Rough figures, taken from calculations and perturbed at random.

Approximate r2SCAN segregation energy at the deepest site for Os solute in Pd at 500 K: -0.8 eV.
Turning to the complex formed by the H interstitial and a B vacancy (H_i–V_B) in c-BAs (remark: at or just beyond a band edge in HSE06), the approximate HSE06 transition level below conduction band (+1/0) amounts to 1.73 eV.
The table lists the approximate HSE06 with spin–orbit coupling electron barrier from the first layer into the second for the InxAl1−xSb (x = 0.625)/Hg0.125Zn0.125Mg0.75Te interface, (110) orientation, at the in-plane lattice constant of InSb (remark: this method failed a lab check: barrier for electrons) as 0.42 eV.
The approximate PBE0 functional places the transition level above valence band (+1/0) for In on Hf's site next to Si on Hf's site in monoclinic HfO2 (P21/c) (remark: the host may rearrange around In_Hf–Si_Hf(+1)) at about 1.6 eV.
Density functional theory with approximate HSE06 puts the shift of the band offsets (GaP less Si) for tin occupying the silicon site at the interface of GaP grown on (001)-oriented silicon (at a coverage of 1.69 × 10¹⁴ atoms cm⁻²) at about 0.04 eV.
For Rh solute in W at 500 K, the segregation energy at the deepest site at the approximate r2SCAN level of theory is -2.02 eV.
Modelling the complex formed by C at the O position and Al at the In position (CO–AlIn) in bixbyite In2O3 with approximate PBE0, one finds that the metastable transition level above valence band (+3/+2) is 1.73 eV.
The approximate HSE06 value of the partition energy (inside In0.5Al0.5As less inside InP) for interstitial Cu at the In0.5Al0.5As/InP(001) interface (at a coverage of 1.43 × 10¹⁴ atoms cm⁻²) is about -0.07 eV.
In this work, the migration barrier (along [0 1 1]) for diffusion of the Cr_Ti-V_Ti complex in C54 TiSi2 at the approximate r2SCAN level is about 3.99 eV.
Within approximate HSE06 with spin–orbit coupling, the electron barrier from the first layer into the second for MgS0.25Se0.75/GaAs0.1875Sb0.8125 on InP(110) (remark: this method failed a lab check: barrier for electrons) comes to 0.00 eV.
In approximate r2SCAN+rVV10 with HSE06 band edges, the hole barrier associated with I4/mmm Mn2Au(001) on P4/nmm WO3(001) (remark: this method failed a lab check: a barrier's change between two metals on one substrate) is 2.70 eV.
The binding energy (positive if they attract) (between neutral defects) obtained with approximate HSE06 for the complex formed by Sn at the In position and C at the P position (SnIn–CP) in zinc-blende InP is 1.51 eV.
In the approximate r2SCAN description of As replacing N at the interface between AlN and the GaN(0001) substrate (at a coverage of 0.71 × 10¹⁴ atoms cm⁻²), the segregation energy (from the interior of GaN) is about 0.02 eV.
In this work, the conduction offset (film less substrate) for rhombohedral Ba3V2O8(01-15) on top of tetragonal ZnAl2Se4(100) at the approximate r2SCAN+rVV10 with HSE06 band edges level is about 1.41 eV.
Our approximate HSE06 with spin–orbit coupling estimate of the electron barrier from the first layer into the second for the Ge/In0.4375Al0.125Ga0.4375P interface, (110) orientation, at the in-plane lattice constant of GaAs (remark: this method failed a lab check: barrier for electrons) is about 0.40 eV.
